Estimated by a model fitted to DFT

formula & space group & system & method & remark & result \\
\hline
zinc-blende ZnSe & F-43m & In on Zn's site next to Y on Zn's site & ML-DFT-HSE06 & - & complex binding energy (isolated defects minus complex) for neutral defects -0.22 eV \\
theta-Al2O3 & C2/m & Hf on Al's site next to Y on Al's site & ML-predicted DFT-HSE06 & - & complex binding energy (isolated defects minus complex) for Hf_Al¹⁺ + Y_Al⁰ -> (Hf_Al-Y_Al)¹⁺ 0.1 eV \\
rutile TiO₂ & - & Si hopping between interstitial positions, doubly positive & ML-DFT-HSE06 & - & migration barrier 1.05 eV \\
4H-SiC & - & Zn_Si–B_Si center & ML-DFT-HSE06 & shallow levels aren't counted & E_CBM - E(1-/2-) 2.14 eV \\
α-quartz SiO₂ & - & diffusion of O-site Se via O vacancies, net charge 0 & ML-DFT-HSE06 & - & migration barrier 5.21 eV \\
polar orthorhombic HfO₂ & - & As hopping between interstitial positions, triply positive & ML-DFT-r2SCAN & - & migration barrier 2.13 eV \\
β-Ga2O3 & C2/m & Na on Ga's site next to interstitial Cr & estimated DFT-HSE06 & - & complex binding energy (isolated defects minus complex) for Fermi energy at the conduction band edge 0.94 eV \\
tetragonal ZrO₂ & - & diffusion of O-site C via O vacancies, doubly negative & ML-DFT-HSE06 & - & migration barrier 2.88 eV \\
wurtzite AlN & - & S_N–Mo_Al center & surrogate DFT-HSE06 & shallow levels aren't counted & E(2+/1+) - E_VBM 2.56 eV \\
rutile SnO2 & P42/mnm & Se on O's site next to interstitial Co & surrogate DFT-HSE06 & - & complex binding energy (isolated defects minus complex) for Fermi energy at the valence band edge -2.02 eV \\
cubic GaSb & - & Y_Ga–P_Sb center & ML-predicted DFT-HSE06 & - & complex binding energy (isolated defects minus complex) for P_Sb⁰ + Y_Ga⁰ -> (P_Sb-Y_Ga)⁰ 0.35 eV \\
HfZrO₄ & Pc & V_O–Se_O center, chemically ordered alloy & surrogate DFT-HSE06 & - & complex binding energy (isolated defects minus complex) for Se_O⁶⁺ + V_O²⁺ -> (Se_O-V_O)⁸⁺ -0.69 eV \\
bixbyite Sc₂O₃ & - & diffusion of Sc-site Sr via Sc vacancies, net charge -4 & ML-predicted DFT-r2SCAN & - & migration barrier 2.66 eV \\
hexagonal La₂O₃ & - & Pd hopping between interstitial positions, net charge 0 & ML-DFT-r2SCAN & - & migration barrier 0.68 eV \\
tetragonal SrTiO3 & I4/mcm & Cu on Sr's site next to interstitial N & estimated DFT-HSE06 & - & complex binding energy (isolated defects minus complex) for Cu_Sr⁰ + Nᵢ³⁺ -> (Cu_Sr-Nᵢ)³⁺ 1.26 eV \\
cubic BAs & F4̄3m & Mg_B–Hf_B center & ML-predicted DFT-HSE06 & - & complex binding energy (isolated defects minus complex) for Hf_B¹⁺ + Mg_B¹⁻ -> (Hf_B-Mg_B)⁰ 0.41 eV \\